Output of a DFT surrogate

Compound  Space group  Theory  Remark  Result
Cu(001) on NaF(001) (rock salt type)  -  ML-r2SCAN+rVV10 with HSE06 band edges  -  Schottky barrier Φn 3.98 eV
In0.375Ga0.625P0.3125Sb0.6875/InxAl1−xAs (x = 0.5625), coherently strained to (001)-oriented GaSb  -  ML-HSE06 + spin-orbit coupling  this method failed a lab check  ΔEv (In0.375Ga0.625P0.3125Sb0.6875 relative to In0.5625Al0.4375As) 0.51 eV
MnBr3  P-1  ML-r2SCAN+U+rVV10 and HSE06  -  high-frequency dielectric constant 5.37
Fm-3m NaCl(110) on Pm-3m LaAlO3(110)  -  ML-r2SCAN+rVV10 with HSE06 band edges  -  ΔEv (NaCl relative to LaAlO3) -1.15 eV
orthorhombic Ba4Ca3CdW8O24  Pmn21  ML-HSE06  -  estimated electronic band gap 0.93 eV
ZrBi/Ge(001) interface  -  ML-r2SCAN with HSE06 band edges  this method failed a lab check  Schottky barrier Φn 0.38 eV
Mo3Ga/AlN(0001) interface  -  ML-r2SCAN  -  γ_int 2.66 J m⁻²
orthorhombic CaYbC2N4  Fmmm  ML-r2SCAN, quasi-harmonic to first order  -  r²SCAN orientation-averaged coefficient of linear thermal expansion at 300 K 13.7 10⁻⁶/K